| crystal | theory | remark | electron injection barrier [eV] |
|---|---|---|---|
| Im-3m Ta(110) on Pmc21 AlGaN2(010) [wurtzite (10-10)] | ML-r²SCAN+rVV10 with HSE06 band edges | this method failed a lab check | 1.68 |
| film of ZrN (100) [Fm-3m] on MoS3 (001) [P4/nmm] | ML-r²SCAN+rVV10 with HSE06 band edges | this method failed a lab check | 0.04 |
| Fm-3m TiN(100) on R-3c In5Cl9(11-20) | ML-r²SCAN+rVV10 with HSE06 band edges | this method failed a lab check | 0.33 |
| film of RhSi (100) [P213] on SrO (100) [Fm-3m] | ML-r²SCAN+rVV10 with HSE06 band edges | this method failed a lab check | 1.73 |
| Pnma TiSi(001) on R-3m SrCN2(01-12) | ML-r²SCAN+rVV10 with HSE06 band edges | this method failed a lab check | 1.63 |
| film of TiSb2 (110) [I4/mcm] on CaTiSiO5 (100) [P21/c] | ML-r²SCAN+rVV10 with HSE06 band edges | this method failed a lab check | 0.43 |
| film of Ba2Nb5O9 (001) [P4/mmm] on GaF3 (0001) [R-3c], coincidence cell 3 | ML-r²SCAN+rVV10 with HSE06 band edges | this method failed a lab check | 0.67 |
| film of Cr2AlC (0001) [P63/mmc] on SiC (110) [F-43m] | ML-r²SCAN+rVV10 with HSE06 band edges | this method failed a lab check | 0.53 |
| film of Ir3Si (110) [I4/mcm] on SiO2 (001) [P41212] | ML-r²SCAN+rVV10 with HSE06 band edges | this method failed a lab check | 3.93 |
| Pm-3m HoMg(100) on Pnma Mg2SiO4(010) | ML-r²SCAN+rVV10 with HSE06 band edges | this method failed a lab check; 4f levels left out | 1.41 |
| film of Pt (111) [Fm-3m] on GdGaO3 (001) [Pnma] | ML-r²SCAN+rVV10 with HSE06 band edges | this method failed a lab check; 4f levels left out | 3.13 |
| film of TiN (100) [Fm-3m] on ZrO2 (001) [P42/nmc] | ML-r²SCAN+rVV10 with HSE06 band edges | this method failed a lab check | 0.86 |